compound & symmetry & method & bare plasma frequency ω$_{pl}$ [eV] \\
\hline
Ti$_4$Mn$_{15}$Nb$_6$Pt$_3$Au$_2$ & P2/m & ML-r2SCAN & 1.97 \\
Ho$_3$Sc$_4$Nb$_3$Ge$_{10}$B$_{12}$ & P6/mmm & ML-r2SCAN & 3.27 \\